All values below are estimates from a machine-learned model of what the named method would give, not calculations or measurements. Some random noise has been added.

For the best-site segregation energy (interface minus semiconductor interior) of silicon on a host lattice site in the interfacial region of Pt/Ge(001) (remark: an idealized interface), ML-r2SCAN meta-GGA yields -0.5 eV.
In the ML-r2SCAN meta-GGA description of the Cu/SiGe(110) interface with an interstitial lithium atom (remark: an idealized interface), the interface segregation energy (referenced to the dopant inside the semiconductor, negative if the best interface site attracts it) is about -0.7 eV.
We consider an extra lithium atom between lattice sites at the interface that Si(111) forms with Pd5B2 (remark: an idealized interface), for which the ML-r2SCAN meta-GGA segregation energy (negative when the best interface site is more stable than a site inside the semiconductor) is -1.4 eV.
The ML-r2SCAN meta-GGA prediction for the solute segregation energy (energy with the dopant at its preferred interface site less that with it in the semiconductor) of the Cr3Si/SiGe(001) interface with the arsenic-on-Si substitution (remark: an idealized interface) is -1.1 eV.
For a system consisting of an interstitial titanium atom at the plane of contact between RhGe (MnP type) and Si(001) (remark: an idealized interface), the ML-r2SCAN meta-GGA interface segregation energy is -1.7 eV.
Estimated interfacial segregation energy (energy at the preferred interface site, taking the semiconductor interior as zero) for the ZrSi/Ge(110) interface with silicon at a site normally held by Ge (remark: an idealized interface) (ML-r2SCAN meta-GGA): 0.10 eV.
Checked the ML-r2SCAN meta-GGA segregation energy (dopant energy at the best interface site minus that inside the semiconductor) for interstitial ruthenium at the Si(001) face beneath a layer of PdGa5 (relaxed from COD 1522867) (remark: an idealized interface) and got -1.48 eV.
Next is an interstitial molybdenum atom at the interface that Si(110) forms with Lu (remark: an idealized interface), where ML-r2SCAN meta-GGA puts the segregation energy at about -2.25 eV.
The interface segregation energy (lowest-energy interface site minus semiconductor bulk site) that ML-r2SCAN meta-GGA assigns to one carbon atom in an interstitial position at the junction of a-Nb2O5 and Si(001) (remark: an idealized interface; a learned potential made the glass) is -1.7 eV.
Here the segregation energy (energy change on moving the dopant from inside the semiconductor to its most stable interface site) for carbon at an interstitial site at the interface that Si(001) forms with TiIr3 (relaxed from COD 1523588) (remark: an idealized interface) is given by ML-r2SCAN meta-GGA as about -3.38 eV.
At the ML-r2SCAN meta-GGA level, the best-site segregation energy (interface minus semiconductor interior) for NbB (relaxed from COD 1511254) on Si(001) with a substitutional zinc atom at the interface (remark: an idealized interface) is -1.8 eV.
ML-r2SCAN meta-GGA | the Hf_i defect at the buried interface of a-SiO1.22N0.52-covered Si(001) (remark: an idealized interface; a learned potential made the glass) | bulk-to-interface transfer energy (dopant energy at the best interface site minus that in the semiconductor) | about -1.41 eV
